Estimated by a model fitted to DFT

We ran estimated r2SCAN+rVV10 on the rutile-type IrO₂(110)/trigonal SrMg₂As₂(0001) interface (remark: this method failed a lab check: work of separation) and found that its work of separation is 1.97 J/m². We ran estimated r2SCAN+rVV10 on the cubic Ir(110)/Cu3Au-type HfIr₃(111) interface and found that its work of separation is 5.18 J/m². We ran estimated r2SCAN+rVV10 on a Ta(110)/ScPO₄(100) stack (remark: this method failed a lab check: a work of adhesion's change between two substrates) and found that its work of separation is 1.17 J/m². We ran estimated r2SCAN+rVV10 on P4/mmm MnPd(001) on Fm-3m ScSe(100) and found that its work of separation is 2.41 J/m². When the tetragonal Ta₂B(001)/cubic NbC(100) interface is calculated with estimated r2SCAN+rVV10, the work of separation is 3.94 J/m². When the PuBr3-type DyCl₃(001)/orthorhombic perovskite YScO₃(001) interface is calculated with estimated r2SCAN+rVV10, the work of separation is 0.9 J/m². We ran estimated r2SCAN+rVV10 on Fm-3m Ag(110) on Pbam Ru5Si3(100) and found that its work of separation is 2.64 J/m². We ran estimated r2SCAN+rVV10 on the hexagonal MgB₂(10-10)/hexagonal Mo₂GaC(0001) interface and found that its work of separation is 5.26 J/m². When the hexagonal Zr(0001)/orthorhombic V₃B₄(112) interface is calculated with estimated r2SCAN+rVV10, the work of separation is 4.46 J/m². We ran estimated r2SCAN+rVV10 on P-6m2 WC(10-11) on P42/mnm SnO2(100) (remark: this method failed a lab check: work of separation) and found that its work of separation is 3.36 J/m². We ran estimated r2SCAN+rVV10 on the C11b TaNi₂(001)/β-BeO₂H₂(001) interface (remark: this method failed a lab check: work of separation) and found that its work of separation is 0.91 J/m². We ran estimated r2SCAN+rVV10 on Im-3m Nb(100) on I4/mmm Ba4Sb2O(101) (remark: this method failed a lab check: work of separation) and found that its work of separation is 1.32 J/m². When Pnma HfSi(210) on P-3m1 HfTe2(0001) is calculated with estimated r2SCAN+rVV10, the work of separation is 0.61 J/m². When a W(110)/NaTaO₃(010) stack is calculated with estimated r2SCAN+rVV10 (remark: this method failed a lab check: a work of adhesion's change between two substrates), the work of separation is 0.9 J/m². When the L12 ThRh₃(100)/t-HfO₂(001) interface is calculated with estimated r2SCAN+rVV10 (remark: this method failed a lab check: work of separation), the work of separation is 1.59 J/m². We ran estimated r2SCAN+rVV10 on the hexagonal Dy(10-11)/rhombohedral RbDyO₂(10-11) interface (remark: this method failed a lab check: work of separation) and found that its work of separation is 1.28 J/m². When P63/mmc Tc(0001) on Fm-3m NaCl(100) is calculated with estimated r2SCAN+rVV10 (remark: this method failed a lab check: work of separation), the work of separation is 0.48 J/m². We ran estimated r2SCAN+rVV10 on the orthorhombic Pd₃B(010)/rhombohedral MgPdF₆(01-12) interface (remark: this method failed a lab check: work of separation) and found that its work of separation is 1.62 J/m². When the cubic LaMg₂(110)/cubic Mg₃P₂(110) interface is calculated with estimated r2SCAN+rVV10 (remark: this method failed a lab check: work of separation), the work of separation is 1.59 J/m². We ran estimated r2SCAN+rVV10 on Pnma Ca2Sn(100) on Pna21 MgSiN2(100) and found that its work of separation is 1.46 J/m². We ran estimated r2SCAN+rVV10 on the tetragonal ZnP₂(001)/tetragonal BaWO₄(001) interface and found that its work of separation is 0.51 J/m². We ran estimated r2SCAN+rVV10 on a V(110)/VB(111) stack (remark: this method has passed no lab check, and failed one on pairs that react) and found that its work of separation is 5.4 J/m². We ran estimated r2SCAN+rVV10 on the tetragonal LuPO₄(100)/rhombohedral TlErS₂(0001) interface and found that its work of separation is 0.23 J/m². We ran estimated r2SCAN+rVV10 on the orthorhombic Ca₂SiO₄(100)/trirutile-type Bi₂MgO₆(110) interface and found that its work of separation is 1.1 J/m². We ran estimated r2SCAN+rVV10 on Cmcm TaB(010) on I4/mmm Ca4As2O(001) (remark: this method failed a lab check: work of separation) and found that its work of separation is 1.85 J/m². When Pca21 PtGeSe(010) on Pm-3m BaZrO3(100) is calculated with estimated r2SCAN+rVV10, the work of separation is 0.67 J/m². We ran estimated r2SCAN+rVV10 on the orthorhombic CaH₂(001)/hexagonal AlN(10-10) interface and found that its work of separation is 1.6 J/m². When the tetragonal Hf₂Ge(112)/tetragonal MgF₂(101) interface is calculated with estimated r2SCAN+rVV10 (remark: this method failed a lab check: work of separation), the work of separation is 1.1 J/m². When Fm-3m YN(100) on Pm-3m TlCl(100) is calculated with estimated r2SCAN+rVV10, the work of separation is 0.35 J/m². When the cubic NiAl(110)/ζ-Fe2N-type V₂C(110) interface is calculated with estimated r2SCAN+rVV10, the work of separation is 4.12 J/m². When the β-Ta₂N(10-10)/tetragonal ZnP₂(001) interface is calculated with estimated r2SCAN+rVV10 (remark: this method failed a lab check: work of separation), the work of separation is 2.31 J/m². We ran estimated r2SCAN+rVV10 on the CsCl-type TbMg(100)/tetragonal CuGaSe₂(101) interface (remark: this method failed a lab check: work of separation) and found that its work of separation is 2.77 J/m².